# Surrogate-model predictions

ML-r2SCAN run on MnO (space group Fm-3m), (100) surface finished: ionisation energy = 3.99 eV
ML-HSE06 run on Ba2CuIrO6 (space group I4/m) finished: estimated energy gap = 1.66 eV